Approximate values: calculated results with some random noise added.

Note on diffusion of the F_N-V_N complex in titanium nitride: 3D migration energy barrier E_m with approximate r²SCAN is about 3.14 eV.
In this work, the binding energy (positive = bound) for neutral pair from neutral constituents for Nb on Ti's site next to a vacancy of O in rutile TiO2 (P42/mnm) (remark: sensitive to the host's soft mode) at the approximate HSE06 level is -0.63 eV.
The value we adopt for the approximate r²SCAN E_seg (from bulk Si) of beryllium occupying germanium or silicon sites at the interface of silicon grown on (001)-oriented Si0.75Ge0.25 (0.83×10¹⁴ per cm²) (remark: the alloy is an ordered stand-in) is -0.24 eV.
Turning to the 1L-InSe/magnesium(10-10) interface, the approximate r²SCAN+rVV10 unrelaxed interfacial cleavage energy amounts to about 0.54 J/m^2.
Entry for the aluminum-lithium pair (Al_Ga–Li_i) in beta-gallium(III) oxide (C2/m): approximate HSE06 binding energy (positive = bound) for neutral pair from neutral constituents = about -0.73 eV.
System: calcium interstitial migration in hafnia (Pca2_1, polar orthorhombic, q=+2) (remark: r2SCAN's barrier changed by +0.47 eV from the smaller supercell to the larger, so it may not be converged in the cell's size); functional: approximate r²SCAN; activation barrier for 3D migration (upper bound): about 2.84 eV.
We consider Im-3m Ta(110) on Cmc21 Mg2PN3(100) (remark: this method failed a lab check: a barrier's change between two metals on one substrate), for which the approximate r²SCAN+rVV10 with HSE06 band edges Schottky barrier Φ_p is about 2.50 eV.
In the case of diffusion of the La_Al-V_Al complex in aluminum oxide (C2/m, θ-phase, q=-3) (remark: The r2SCAN search in the smaller supercell gave a path whose top lies 0.3 eV above this path's highest saddle in that same cell), the migration barrier height along [0 1 0] from approximate r²SCAN is 2.88 eV.
Result for the zinc-zinc pair (Zn_Sn–Zn_Sn) in tetragonal rutile tin dioxide (remark: the host may rearrange around Zn_Sn–Zn_Sn(+2); the host may rearrange around Zn_Sn(+2)), approximate HSE06 level, binding energy (positive = bound) for Fermi energy at the valence band edge: 1.0 eV.
Result for the HfMo2–H-terminated diamond(001) interface (remark: this method failed its lab check), approximate r²SCAN with HSE06 band edges level, Schottky barrier Φ_n: about 4.17 eV.
Going by approximate HSE06+SOC, the valence-band offset (InP minus In0.5Al0.5As0.5625P0.4375) for the indium phosphide/In0.5Al0.5As0.5625P0.4375 interface, (001) orientation, at the in-plane lattice constant of InP should be about -0.14 eV.
In approximate r²SCAN, the activation barrier for 3D migration (upper bound) associated with oxygen interstitial migration in tungsten diselenide (P6_3/mmc, bulk 2H, q=0) is about 2.9 eV.
What does approximate r²SCAN give for the most negative segregation energy of Li solute in Ru at 700 K? -0.84 eV.
If you need the conduction-band offset (MgSe minus ZnSnSb2) for cubic magnesium selenide (100) on chalcopyrite zinc tin antimonide (100), approximate r²SCAN+rVV10 with HSE06 band edges gives 0.3 eV.
The approximate HSE06 prediction for the binding energy (positive = bound) for neutral pair from neutral constituents of the hafnium-vacancy pair (Hf_Al–V_O) in rhombohedral LAO is about 0.35 eV.
